| Crystal | Symmetry | Method | Result |
|---|---|---|---|
| Ba9CuOs3Rh2O25 | P-1 | ML-DFT-r2SCAN | electron effective mass along c 7.9 m₀ |
| Au2 Fe4 Ni6 Rh1 Zn3 | #6 | ML-DFT-r2SCAN | spin polarization P at the Fermi energy -45 % |